Estimates for ideal, clean interfaces

HgPo(100)/RbNdO2(0001) interface | ML-estimated r2SCAN+rVV10 (remark: this method failed a lab check: work of separation) | work of separation: 0.62 J/m²